Learned estimates of DFT results for real and hypothetical materials (not calculations):

We ran ML-r2SCAN shifted to the HSE06 gap on Dy2MgS4 [Cmc21] and found that its ideal solar cell efficiency for a 0.5 μm thick absorber with direct absorption only is 5.2 %.